{"formula": "Nd3Sm6ScAl2O18", "sg": "R-3", "xc": "ML-HSE06", "electronic permittivity": 4.1}
{"formula": "CaTc3RuPb3O13", "sg": "P-1", "case": "300 K", "xc": "ML-r2SCAN", "isotopically pure lattice thermal conductivity [W/(m K)]": 2.4}